ML estimates for known or invented materials (not simulated directly).

InBi on CdZnTe2(001) by ML-r²SCAN => interface energy per unit area 0.2 J/m²
interface between Rh2Sb and Ga2AsP (110) by ML-r²SCAN => interface energy per unit area 0.4 J/m²
Cu on AlGaSb2(001) by ML-r²SCAN => interface energy per unit area 0.9 J/m²
interface between ZrRuSi and InAlP2 (001) by ML-r²SCAN => interface energy per unit area 0.4 J/m²